Machine-learning estimates, not calculations

ML-estimated r2SCAN+rVV10 gives P63/mmc Ru(0001) on Pm-3m HoHg(100) a work of separation (WoS) of 3.76 J/m^2. ML-estimated r2SCAN+rVV10 gives Tm(101̄0) with a NdHg(100) overlayer a work of separation (WoS) of 2.21 J/m^2.